Estimates, from a fitted model

# ML-estimated band-gap energy [eV]; ML-estimated fusion temperature [kelvins]; ML-estimated volume per atom [Å³]; ML-estimated compression modulus [gigapascals]; ML-estimated formation enthalpy [eV per atom]
Cs2Be6S7, 4.3 1641 20 44 -1.3
La2CuTiO6, 1.7 2105 12.2 140 -3.1
SbInSe, 1.1 938 31 24 -0.40
Sb2TeBr2O4, 2.6 786 21 28 -1.2
Pr2Bi3Se7I, 0.8 1291 29 41 -1.0
KYPbS4 (space group Pnnm, no. 58), 2.0 1129 27 31 -1.3
Ag2SbP12S12, 2.0 711 23 22 -0.21
Ba2Ca(BrO)2 (space group I4/mmm, no. 139), 5.0 1435 25 44 -3.0
Mg2Si0.38Ge0.62, 0.73 1349 22 54 -0.32
Lu0.02Sc0.98CuS2, 1.9 1609 18.4 80 -1.5
HoCr0.4Fe0.6O3, 1.9 2089 11.2 180 -3.0
Ca2PBr, 2.6 1751 27 39 -1.8
RbIn4Ag3HgS9, 1.8 1118 24 48 -0.63
Rb2MnSnTe4 (space group Fddd, no. 70), 1.2 952 37 16 -0.73
Ca5P3H, 1.7 1627 22 52 -1.2
K3Nb9Te4O32, 3.4 1382 14.8 73 -2.4
KAu(ClO3)4, 3.1 412 15.6 16 -0.28
Bi9S6O7.1Te0.4, 1.2 1051 20 58 -0.9
Rb3K(WO4)2 (space group P-3m1), 5.6 1160 19.8 27 -2.3
Li2CuGe3O8, 3.3 1350 11.0 80 -1.9
KSbSe2S6, 2.0 611 27 16 -0.36
Na2CaV3.96Ni0.04O12, 2.6 1136 14.3 50 -2.5
KBaF3, 10.0 1324 20 40 -3.7
SrZr0.6P0.4Se3, 1.6 1379 26 42 -1.5
Rb3AlP2, 1.6 1027 33 20 -0.64
In1.64Cu0.36Se2.7, 1.1 1225 27 37 -0.60
Tl4MnI6, 2.7 673 38 17 -0.69
CsSnBr2.6Cl0.4, 1.9 710 38 17 -1.4
RbYb(TeO3)2, 3.1 1268 17.4 42 -2.0
HgSe4SiSr, 2.6 1157 27 38 -1.0
SrSn3H4N6, 2.4 1059 12.1 68 -0.23
Rb3Mn2Nb3W6O25, 1.6 1541 13.5 120 -2.4